Values estimated by a neural network for known or invented materials (not first-principles results).

When the GaP/AlPSb (Sb content 12.5%) heterojunction grown on GaAs(001) is calculated with ML-HSE06 + spin-orbit coupling (remark: this method failed a lab check), the conduction band offset ΔE_c (positive if lower in the first layer) is -0.3 eV.
We ran ML-r2SCAN on Li6BaCa3P2N8 (space group P-3m1) and found that its high-frequency dielectric constant is 4.9.
We ran ML-r2SCAN+U on KMgMoF6 (space group Imma) (remark: without LO-TO splitting) and found that its top zone-centre optical mode is 610 cm^-1.
We ran ML-r2SCAN+rVV10 on Mn5Zn2Hg3Te10 (space group I4mm) and found that its valence-band hole effective mass is 0.7 m_e.
We ran ML-HSE06 + spin-orbit coupling on the In0.625Ga0.375As0.5625P0.4375/InPSb (Sb content 12.5%) heterojunction grown on InP(001) (remark: this method failed a lab check) and found that its conduction band offset ΔE_c (positive if lower in the first layer) is 0.1 eV.
When CaMnBi4S8 (space group R3m) (temperature: 300 K) is calculated with ML-r2SCAN, the isotopically pure lattice thermal conductivity is 1.2 W/(m K).
We ran ML-r2SCAN on Na2NbVPt4S12 (space group P-1) (remark: without LO-TO splitting) and found that its top zone-centre optical mode is 402 cm^-1.
When GaAs/In0.375Al0.625As0.5P0.5 on GaAs(001) is calculated with ML-HSE06 + spin-orbit coupling (remark: this method failed a lab check), the conduction band offset ΔE_c (positive if lower in the first layer) is 0.2 eV.
When Y6Mg4Si5Pt15 (space group Pc) is calculated with ML-r2SCAN, the predicted VBM–CBM gap is 0.0 eV.
We ran ML-r2SCAN+rVV10 with HSE06 band edges on cubic Al(111) on top of trigonal GeO2(10-10), lattice match 2 (remark: this method failed a lab check) and found that its Schottky barrier to the conduction band is 0.8 eV.
We ran ML-r2SCAN+U on Pd2CrO5 (space group Pnma) and found that its formation energy is -1.1 eV per atom.
When Sc3TaC3 (space group Cmcm) is calculated with ML-r2SCAN, the formation energy is -0.7 eV per atom.
When rhombohedral Ni3Se2(10-11) covered by orthorhombic W2C(111) is calculated with ML-r2SCAN+rVV10 (remark: this method failed a lab check), the work of separation is 2.9 J/m².
We ran ML-r2SCAN+rVV10 on Mg4Pd13Rh13 (space group P-6m2) and found that its bulk modulus K is 200 GPa.
When an I-on-Se substitution (I_Se) in HfSe3 (space group P2_1/m) is calculated with ML-DD-RSH-CAM (remark: further charges may be stable), the trap level E_t − E_v (0/+1) is 1.0 eV.
We ran an ML model of a dielectric-dependent hybrid + spin-orbit coupling on the KNbO3/SrZr0.25Sn0.75O3 heterojunction grown on SrHf0.5Ti0.5O3(001) (remark: this method failed a lab check) and found that its conduction band offset ΔE_c (positive if lower in the first layer) is 2.0 eV.